Machine-learning estimates, not calculations

## diamond cubic silicon, C-Pd pair (C$_{\mathrm{Si}}$–Pd$_{\mathrm{Si}}$)
ML-estimated HSE06 results
complex binding energy (energy released on pairing) for neutral pair from neutral constituents: 0.62 eV

## ceria (CeO2) in Fm-3m, C on O's site next to C on O's site
ML-estimated HSE06 results
complex binding energy (energy released on pairing) for (C$_{\mathrm{O}}$-C$_{\mathrm{O}}$)$^{×}$ formed from C$_{\mathrm{O}}^{×}$ + C$_{\mathrm{O}}^{×}$: 3.52 eV